Surrogate-model predictions

With ML-predicted HSE06, we obtain for the first-neighbour pair formed by a single P atom replacing Al and interstitial Co in wurtzite AlN (remark: shallow levels aren't counted) a transition level below conduction band (0/-1) of 1.36 eV. Calculations on As on the O site next to C on the Hf site in HfO2 (space group Pca21) with ML-HSE06 (remark: shallow levels aren't counted) yield a thermodynamic charge transition level (+5/+3) from the valence band of 1.79 eV. Calculations on Ag on C's site next to Be on Si's site in 4H-SiC with ML-HSE06 yield a binding energy (attraction positive) for Ag_C(+2) + Be_Si(0) → Ag_C–Be_Si(+2) of 3.39 eV. Calculations on Pd at a site normally held by Si with a single Si interstitial as its nearest neighbour in silicon with estimated HSE06 yield a reaction energy gain for Pd_Si(-1) + Si_i(0) → Pd_Si–Si_i(-1) of 2.36 eV. Calculations on mobile interstitial Pd in charge state +2 in CdTe (zinc-blende) with estimated HSE06 yield a migration energy of 0.71 eV. Calculations on Hf on Ga's site next to P on Zn's site in crystalline InGaZnO4, with Ga and Zn ordered in rows with ML-HSE06 (remark: shallow levels aren't counted) yield a +4/+2 level below the conduction band minimum of 0.96 eV. With ML-predicted HSE06, we obtain for a B_Ga substitution paired with a Hf_Ga substitution in wurtzite GaN (space group P63mc) a binding energy (attraction positive) for B_Ga(0) + Hf_Ga(+1) → B_Ga–Hf_Ga(+1) of 0.16 eV. With surrogate HSE06, we obtain for a nearest-neighbor pair of a missing Al atom and C in place of one La atom in rhombohedral perovskite LaAlO3 (remark: shallow levels aren't counted) a E_C − ε(+1/0) of 4.31 eV. Calculations on a selenium atom occupying an oxygen site next to tin in place of one silicon atom in α-quartz SiO2 with ML-predicted HSE06 yield a pair binding energy at total charge +1 of 0.69 eV. With ML-predicted HSE06, we obtain for the B_Hf-P_Hf pair in Hf0.5Zr0.5O2 in hafnia's polar orthorhombic form, with Hf and Zr in alternate (001) planes (remark: shallow levels aren't counted) a transition level above valence band (+1/0) of 0.98 eV. Calculations on Ga at an Y site next to substitutional Zr on the Y sublattice in bixbyite Y2O3 with estimated HSE06 (remark: shallow levels aren't counted) yield a ε(+2/+1) above the valence band maximum of 0.47 eV. With ML-HSE06, we obtain for a complex of a Sn atom occupying a Zr site and a Ti_Zr substitution in monoclinic ZrO2 (remark: shallow levels aren't counted) a location of ε(+2/+1) above the valence band edge of 0.19 eV. With surrogate HSE06, we obtain for the Sr-on-Mg substitution and S at a site normally held by O side by side in rock-salt MgO an energy gain upon S_O(0) + Sr_Mg(0) → S_O–Sr_Mg(0) of 0.03 eV. Calculations on K on Ga's site next to Si on Ga's site in zinc-blende GaAs with ML-predicted HSE06 yield a complex binding energy with E_F at the conduction band's bottom of 0.76 eV. Calculations on the P_O-Co_i complex in β-Ga2O3 with surrogate HSE06 yield an energy lowering upon pairing, P_O(+1) + Co_i(+2) → P_O–Co_i(+3) of -0.24 eV. Calculations on germanium on the zinc site next to a C_i interstitial in wurtzite ZnO with estimated HSE06 yield a binding energy (positive if they attract) (between neutral defects) of 0.98 eV.